Formula; Method; Electron barrier [eV]
Ti(0001) coating on Ca-terminated CaZrO₃(010); ML-r2SCAN+rVV10 with HSE06 band edges; 0.79
Fe(110) coating on tetragonal zirconia-type HfO₂(001); ML-r2SCAN+rVV10 with HSE06 band edges; 1.85